| crystal | theory | remark | εs |
|---|---|---|---|
| glassy Ti₀.₄₇Zr₀.₃Nb₀.₂₃O₂.₁₂ | ML-r²SCAN | a learned potential made the glass | 26.7 |
| glassy magnesium silicon oxynitride (Si/(Mg+Si) = 0.45, N/(N+O) = 0.36) | ML-r²SCAN | a learned potential made the glass | 9.1 |